Estimates for ideal, clean interfaces

estimated r2SCAN+rVV10 gives cubic Rb2SnCl6(100) deposited on tetragonal RbAlF4(111) a work of interfacial separation of 0.41 J/m².
estimated r2SCAN+rVV10 gives Pa-3 PdAs2(100) on P6/mmm BaAg5(10-10) a work of interfacial separation of 1.95 J/m².
estimated r2SCAN+rVV10 predicts that cubic BaO(100) deposited on cubic CaSe(100) has a work of interfacial separation of 0.48 J/m².
estimated r2SCAN+rVV10 gives Pu2C3-type Y2C3(100) deposited on D03 Fe3Al(100) a work of interfacial separation of 3.21 J/m².
estimated r2SCAN+rVV10 predicts that Pm-3m Ni3Si(111) on Fm-3m BaF2(111) (remark: this method failed a lab check: work of separation) has a work of interfacial separation of 0.63 J/m².
estimated r2SCAN+rVV10 predicts that hexagonal CrSb(0001) deposited on tetragonal CuMnAs(100) has a work of interfacial separation of 2.14 J/m².
estimated r2SCAN+rVV10 predicts that fcc Pt(111) deposited on cubic CsPbBr3(110) (remark: this method failed a lab check: work of separation) has a work of interfacial separation of 0.86 J/m².
estimated r2SCAN+rVV10 gives rhombohedral AlF3(10-11) deposited on trigonal Se(10-10) a work of interfacial separation of 0.19 J/m².
estimated r2SCAN+rVV10 predicts that a Pt3Sn(111) coating on TaN(001) (rock salt type) (remark: this method has passed no lab check, and failed one on pairs that react) has a work of separation (WoS) of 3.07 J/m².
estimated r2SCAN+rVV10 gives cubic ScN(100) deposited on MoSi2-type OsAl2(001) a work of interfacial separation of 3.74 J/m².
estimated r2SCAN+rVV10 gives body-centered tetragonal In(110) deposited on orthorhombic Ca2Si(001) (remark: this method failed a lab check: work of separation) a work of interfacial separation of 1.26 J/m².
estimated r2SCAN+rVV10 gives monoclinic TiO(20-1) deposited on cubic BaZrO3(100) (remark: this method failed a lab check: work of separation) a work of interfacial separation of 2.57 J/m².
estimated r2SCAN+rVV10 predicts that body-centered tetragonal In(110) deposited on orthorhombic BaSiO3(001) (remark: this method failed a lab check: work of separation) has a work of interfacial separation of 0.54 J/m².
estimated r2SCAN+rVV10 predicts that P63/mmc C(0001) on I4/mcm CoSn2(101) has a work of interfacial separation of 0.25 J/m².
estimated r2SCAN+rVV10 gives monoclinic NbTe2(20-1) deposited on fcc Cu(100) a work of interfacial separation of 1.34 J/m².
estimated r2SCAN+rVV10 predicts that orthorhombic ZrGeTe4(010) deposited on cubic Na2S(111) has a work of interfacial separation of 0.24 J/m².
estimated r2SCAN+rVV10 gives A15 Nb3Au(100) deposited on hexagonal BeO(10-10) (remark: this method failed a lab check: work of separation) a work of interfacial separation of 1.34 J/m².
estimated r2SCAN+rVV10 predicts that tetragonal Mo5Si3(110) deposited on cubic Ag2O(100) (remark: this method failed a lab check: work of separation) has a work of interfacial separation of 3.96 J/m².
estimated r2SCAN+rVV10 gives Pm-3m FeRh(100) on R-3c Ga2O3(0001) (remark: this method failed a lab check: work of separation) a work of interfacial separation of 2.65 J/m².
estimated r2SCAN+rVV10 predicts that an Ag(111) coating on Ti-ended 211 MAX-type Ti2SnC(0001) (remark: this method has passed no lab check, and failed one on pairs that react) has a work of separation (WoS) of 3.26 J/m².
estimated r2SCAN+rVV10 gives monoclinic Bi2Se3O10(100) deposited on rhombohedral NaLuS2(10-14) a work of interfacial separation of 0.7 J/m².
estimated r2SCAN+rVV10 gives bcc V(110) deposited on rhombohedral SrNiF6(10-10) (remark: this method failed a lab check: work of separation) a work of interfacial separation of 5.08 J/m².
estimated r2SCAN+rVV10 gives orthorhombic CaAg(001) deposited on AlB2-type ThNi2(0001) a work of interfacial separation of 2.5 J/m².
estimated r2SCAN+rVV10 gives cubic AgCl(110) deposited on monoclinic Cu2GeSe3(010) a work of interfacial separation of 0.78 J/m².
estimated r2SCAN+rVV10 predicts that a V(110) coating on N-ended ε-Fe2N-type Ta2N(0001) (remark: this method has passed no lab check, and failed one on pairs that react) has a work of separation (WoS) of 5.54 J/m².
estimated r2SCAN+rVV10 gives hexagonal WC(10-10) deposited on monoclinic TaSe3(001) a work of interfacial separation of 1.13 J/m².
estimated r2SCAN+rVV10 gives cubic YMg(100) deposited on cubic MnS(100) (remark: this method failed a lab check: work of separation) a work of interfacial separation of 2.14 J/m².
estimated r2SCAN+rVV10 gives C15 YPt2(110) deposited on cubic Xe(110) (remark: this method failed a lab check: work of separation) a work of interfacial separation of 0.28 J/m².
estimated r2SCAN+rVV10 gives rhombohedral RbHoO2(10-14) deposited on trigonal SiO2(10-11) a work of interfacial separation of 1.79 J/m².
estimated r2SCAN+rVV10 gives Pnma SrGd2O4(001) on Fm-3m CaF2(111) a work of interfacial separation of 0.67 J/m².
estimated r2SCAN+rVV10 gives hexagonal Ru(0001) deposited on tetragonal SrWO4(112) (remark: this method failed a lab check: work of separation) a work of interfacial separation of 1.01 J/m².
estimated r2SCAN+rVV10 predicts that tetragonal Sr3Ti2O7(001) deposited on tetragonal CaHCl(001) has a work of interfacial separation of 0.46 J/m².